## Fm-3m TiN(100) on I41/a CaWO4(001), fit 2
ML-r²SCAN+rVV10 with HSE06 band edges results
remark: this method failed a lab check
barrier height Φ_Bn: 0.5 eV

## PrMg2(111) (Fd-3m)/CaF2(110) (Fm-3m)
ML-r²SCAN+rVV10 with HSE06 band edges results
remark: this method failed a lab check; 4f levels left out
barrier height Φ_Bn: 1.9 eV

## LuPd(100) (Pm-3m)/SrO(100) (Fm-3m)
ML-r²SCAN+rVV10 with HSE06 band edges results
remark: this method failed a lab check
barrier height Φ_Bn: 0.9 eV

## YMg(110) (Pm-3m)/TmNbO4(110) (P2/c)
ML-r²SCAN+rVV10 with HSE06 band edges results
remark: this method failed a lab check; 4f levels left out
barrier height Φ_Bn: 0.5 eV

## Pm-3m TmAu(110) on P63/mmc BN(0001)
ML-r²SCAN+rVV10 with HSE06 band edges results
remark: this method failed a lab check; 4f levels left out
barrier height Φ_Bn: 1.4 eV

## Cd(0001) (P63/mmc)/Ba2HfS4(001) (I4/mmm)
ML-r²SCAN+rVV10 with HSE06 band edges results
remark: this method failed a lab check
barrier height Φ_Bn: -0.3 eV

## CoSi(100) (P213)/BaSrTi2O6(100) (I4mm) [perovskite (110)]
ML-r²SCAN+rVV10 with HSE06 band edges results
remark: this method failed a lab check
barrier height Φ_Bn: 0.1 eV

## Ru2Si(100) (Pnma)/SrZrO3(010) (Pnma)
ML-r²SCAN+rVV10 with HSE06 band edges results
remark: this method failed a lab check
barrier height Φ_Bn: 2.1 eV

## Be(0001) (P63/mmc)/MoS2(0001) (P63/mmc)
ML-r²SCAN+rVV10 with HSE06 band edges results
remark: this method failed a lab check
barrier height Φ_Bn: 0.9 eV

## Ag(111) (Fm-3m)/YScO3(001) (Pnma), coincidence cell 2
ML-r²SCAN+rVV10 with HSE06 band edges results
remark: this method failed a lab check
barrier height Φ_Bn: 3.4 eV

## Ni2Si(001) (Pnma)/Bi2Se3(0001) (R-3m)
ML-r²SCAN+rVV10 with HSE06 band edges results
remark: this method failed a lab check
barrier height Φ_Bn: -0.7 eV

## Pb(110) (Fm-3m)/CaMoO4(001) (I41/a)
ML-r²SCAN+rVV10 with HSE06 band edges results
remark: this method failed a lab check
barrier height Φ_Bn: 0.4 eV

## Ti3Se4(10-10) (P63/m)/La2SiO5(100) (P21/c)
ML-r²SCAN+rVV10 with HSE06 band edges results
remark: this method failed a lab check
barrier height Φ_Bn: 1.9 eV

## ScSi(001) (Cmcm)/CaNb2O4(010) (Pbcm)
ML-r²SCAN+rVV10 with HSE06 band edges results
remark: this method failed a lab check
barrier height Φ_Bn: 1.9 eV

## Pbam Ti9Se2(010) on Fm-3m CeO2(111)
ML-r²SCAN+rVV10 with HSE06 band edges results
remark: this method failed a lab check
barrier height Φ_Bn: 0.7 eV

## WP2(010) (Cmc21)/HfSiO4(101) (I41/amd)
ML-r²SCAN+rVV10 with HSE06 band edges results
remark: this method failed a lab check
barrier height Φ_Bn: 4.9 eV

## Re(0001) (P63/mmc)/Ga2AsP(100) (P-4m2) [zincblende (110)]
ML-r²SCAN+rVV10 with HSE06 band edges results
remark: this method failed a lab check
barrier height Φ_Bn: 0.7 eV

## R-3m As(0001) on R-3c Al2O3(0001)
ML-r²SCAN+rVV10 with HSE06 band edges results
remark: this method failed a lab check
barrier height Φ_Bn: 5.3 eV

## LaZn5(10-10) (P6/mmm)/PrScO3(101) (Pnma)
ML-r²SCAN+rVV10 with HSE06 band edges results
remark: this method failed a lab check; 4f levels left out
barrier height Φ_Bn: 1.9 eV

## ThN(110) (Fm-3m)/As2O5(101) (P212121)
ML-r²SCAN+rVV10 with HSE06 band edges results
remark: this method failed a lab check
barrier height Φ_Bn: 0.2 eV

## TiAl(110) (P4/mmm)/SrZn2As2(0001) (P-3m1)
ML-r²SCAN+rVV10 with HSE06 band edges results
remark: this method failed a lab check
barrier height Φ_Bn: 0.5 eV

## Pt(110) (Fm-3m)/CaO(100) (Fm-3m), coincidence cell 2
ML-r²SCAN+rVV10 with HSE06 band edges results
remark: this method failed a lab check
barrier height Φ_Bn: 2.8 eV

## Fd-3m ZrMo2(110) on Ama2 Sr2GeSe4(010), fit 2
ML-r²SCAN+rVV10 with HSE06 band edges results
remark: this method failed a lab check
barrier height Φ_Bn: 0.5 eV

## TiAlN2(001) (P4/mmm) [rock salt (100)]/Ga2Te5(100) (I4/m)
ML-r²SCAN+rVV10 with HSE06 band edges results
remark: this method failed a lab check
barrier height Φ_Bn: 0.7 eV

## NiSb2(010) (Pnnm)/Ba3In2O6(001) (I4/mmm)
ML-r²SCAN+rVV10 with HSE06 band edges results
remark: this method failed a lab check
barrier height Φ_Bn: 0.0 eV

## Rh(100) (Fm-3m)/TmN(100) (Fm-3m)
ML-r²SCAN+rVV10 with HSE06 band edges results
remark: this method failed a lab check; 4f levels left out
barrier height Φ_Bn: 0.2 eV

## V2AlC(0001) (P63/mmc)/SrCO3(001) (Pnma), coincidence cell 4
ML-r²SCAN+rVV10 with HSE06 band edges results
remark: this method failed a lab check
barrier height Φ_Bn: 1.2 eV

## PrCd(100) (Pm-3m)/GaBO3(10-11) (R-3c)
ML-r²SCAN+rVV10 with HSE06 band edges results
remark: this method failed a lab check; 4f levels left out
barrier height Φ_Bn: 1.1 eV

## MoP(10-10) (P-6m2)/Sc2Se3(001) (Fddd)
ML-r²SCAN+rVV10 with HSE06 band edges results
remark: this method failed a lab check
barrier height Φ_Bn: 0.4 eV

## Fm-3m Ir(111) on P31c Si3N4(10-10)
ML-r²SCAN+rVV10 with HSE06 band edges results
remark: this method failed a lab check
barrier height Φ_Bn: 4.4 eV

## Al(111) (Fm-3m)/SiO2(10-10) (P3221)
ML-r²SCAN+rVV10 with HSE06 band edges results
remark: this method failed a lab check
barrier height Φ_Bn: 3.1 eV

## Ta2C(0001) (P-3m1)/CoAl2O4(100) (Fd-3m)
ML-r²SCAN+rVV10 with HSE06 band edges results
remark: this method failed a lab check
barrier height Φ_Bn: 2.6 eV